Formula & Method & Remark & per-atom formation energy [eV atom⁻¹] \\
\hline
Sb$_{15}$Ge$_{11}$Se$_{74}$ glass & ML-r2SCAN+rVV10 & a learned potential made the glass & -0.1 \\
25.8Y$_{2}$O$_{3}$-44TiO$_{2}$-30.2SrO glass (mol%) & ML-r2SCAN+rVV10 & a learned potential made the glass & -3.6 \\
96.9GeO$_{2}$-3.1Nb$_{2}$O$_{5}$ glass (mol%) & ML-r2SCAN+rVV10 & a learned potential made the glass & -1.8 \\
65SiO$_{2}$-31CaO-4BaO glass (mol%) & ML-r2SCAN+rVV10 & a learned potential made the glass & -3.1 \\
amorphous Ti59Nb41 oxide & ML-r2SCAN+rVV10 & a learned potential made the glass & -3.1 \\
amorphous Sb52Se48 & ML-r2SCAN+rVV10 & a learned potential made the glass & -0.1 \\
amorphous Si57B24Al19 oxynitride with 59% N & ML-r2SCAN+rVV10 & a learned potential made the glass & -1.7 \\
amorphous In80Te14Si6 oxide & ML-r2SCAN+rVV10 & a learned potential made the glass & -1.8 \\
B$_{53}$N$_{47}$ glass (ρ = 2.151 g/cm³) & ML-r2SCAN+rVV10 & a learned potential made the glass & -0.8 \\
Ge$_{34}$Se$_{32}$S$_{34}$ glass & ML-r2SCAN+rVV10 & a learned potential made the glass & -0.2 \\
amorphous Mg63Al37 oxynitride with 40% N & ML-r2SCAN+rVV10 & a learned potential made the glass & -2.2 \\
Zr$_{0.75}$Hf$_{0.19}$Ba$_{0.06}$O$_{0.776}$N$_{0.776}$ glass & ML-r2SCAN+rVV10 & a learned potential made the glass & -2.6 \\
Mg$_{65}$Ti$_{24}$Si$_{11}$ glass & ML-r²SCAN & a learned potential made the glass & 0.0 \\
71.3SnO$_{2}$-10.5Al$_{2}$O$_{3}$-6.4Ga$_{2}$O$_{3}$-11.7ZnO glass (mol%) & ML-r2SCAN+rVV10 & a learned potential made the glass & -2.0 \\
Sb$_{48}$As$_{5}$Se$_{31}$Te$_{16}$ glass & ML-r2SCAN+rVV10 & a learned potential made the glass & -0.1 \\
60Ta$_{2}$O$_{5}$-21Al$_{2}$O$_{3}$-19Y$_{2}$O$_{3}$ glass (mol%) & ML-r2SCAN+rVV10 & a learned potential made the glass & -3.2 \\
Si$_{14}$C$_{57}$N$_{12}$H$_{17}$ glass (ρ = 2.562 g/cm³) & ML-r2SCAN+rVV10 & a learned potential made the glass & 0.1 \\
Mo$_{68}$Ta$_{32}$ glass & ML-r²SCAN & a learned potential made the glass & 0.2 \\
Al$_{0.76}$Zr$_{0.13}$Ti$_{0.11}$O$_{0.861}$N$_{0.506}$ glass & ML-r2SCAN+rVV10 & a learned potential made the glass & -2.5 \\
Ge$_{25}$Te$_{35}$Se$_{40}$ glass & ML-r2SCAN+rVV10 & a learned potential made the glass & -0.1 \\
amorphous La79Si14K7 oxide & ML-r2SCAN+rVV10 & a learned potential made the glass & -3.6 \\
amorphous Sb35Se48S17 & ML-r2SCAN+rVV10 & a learned potential made the glass & -0.1 \\
26.6Al$_{2}$O$_{3}$-32.9SiO$_{2}$-24.1SrO-16.5HfO$_{2}$ glass (mol%) & ML-r2SCAN+rVV10 & a learned potential made the glass & -3.3 \\
Si$_{0.85}$Ca$_{0.08}$B$_{0.07}$O$_{1.371}$N$_{0.343}$ glass & ML-r2SCAN+rVV10 & a learned potential made the glass & -2.5 \\
Si$_{40}$B$_{54}$H$_{6}$ glass (ρ = 1.971 g/cm³) & ML-r2SCAN+rVV10 & a learned potential made the glass & 0.3 \\
amorphous Al72Ni22Sc6 oxynitride with 14% N & ML-r2SCAN+rVV10 & a learned potential made the glass & -2.7 \\
43.9La$_{2}$O$_{3}$-56.1WO$_{3}$ glass (mol%) & ML-r2SCAN+rVV10 & a learned potential made the glass & -3.1 \\
Hf$_{0.79}$Zr$_{0.11}$La$_{0.1}$O$_{1.037}$N$_{0.609}$ glass & ML-r2SCAN+rVV10 & a learned potential made the glass & -3.0 \\
74SiO$_{2}$-15CaO-11ZnO glass (mol%) & ML-r2SCAN+rVV10 & a learned potential made the glass & -2.9 \\
Sn$_{30}$Te$_{11}$Se$_{59}$ glass & ML-r2SCAN+rVV10 & a learned potential made the glass & -0.2 \\
69.2TeO$_{2}$-22.7WO$_{3}$-8.1Nb$_{2}$O$_{5}$ glass (mol%) & ML-r2SCAN+rVV10 & a learned potential made the glass & -1.6 \\
47.1Y$_{2}$O$_{3}$-39.7HfO$_{2}$-13.2ZrO$_{2}$ glass (mol%) & ML-r2SCAN+rVV10 & a learned potential made the glass & -3.8 \\